Estimates for ideal, clean interfaces

crystal	method	remark	result
P42/mnm CoGa3(001) on Pm-3m Pd3Sn(100)	ML-r2SCAN+rVV10	-	work per unit area to separate the interface into two free surfaces 3.93 J/m²
cubic Ir(111)/cubic TaRuSb(110)	ML-r2SCAN+rVV10	this method failed a lab check: work of separation	work per unit area to separate the interface into two free surfaces 4.38 J/m²
V(110) on ZrO2-ended BaZrO3(001) (cubic perovskite structure)	ML-r2SCAN+rVV10	this method failed a lab check: a work of adhesion's change between two substrates	reversible work per unit area to separate the interface into two free surfaces 1.95 J/m²
rhombohedral SrZrN2(10-14)/tetragonal BaS3(001)	ML-r2SCAN+rVV10	-	work per unit area to separate the interface into two free surfaces 0.87 J/m²
Fm-3m CaTe(100) on F-43m GaP(110)	ML-r2SCAN+rVV10	-	work per unit area to separate the interface into two free surfaces 0.32 J/m²
GaSe(0001) [P6_3/mmc]/orthorhombic Ag2GeS3(010)	ML-r2SCAN+rVV10	-	work per unit area to separate the interface into two free surfaces 0.29 J/m²
cubic YZn(100)/rhombohedral NaN3(01-12)	ML-r2SCAN+rVV10	this method failed a lab check: work of separation	work per unit area to separate the interface into two free surfaces 0.82 J/m²
Pm-3m ScPd3(111) on Pnma LaRhO3(110)	ML-r2SCAN+rVV10	this method failed a lab check: work of separation	work per unit area to separate the interface into two free surfaces 2.98 J/m²
P4/mmm FePt(101) on R-3m PtCoO2(0001)	ML-r2SCAN+rVV10	-	work per unit area to separate the interface into two free surfaces 4.94 J/m²
tetragonal TaP(001)/cubic HoMg(110)	ML-r2SCAN+rVV10	-	work per unit area to separate the interface into two free surfaces 3.49 J/m²
R-3m Ti5Al2C3(0001) on Pm-3m AuZn(110)	ML-r2SCAN+rVV10	-	work per unit area to separate the interface into two free surfaces 3.81 J/m²
Pm-3m HoHg(111) on F-43m HfPdSn(100)	ML-r2SCAN+rVV10	this method failed a lab check: work of separation	work per unit area to separate the interface into two free surfaces 2.58 J/m²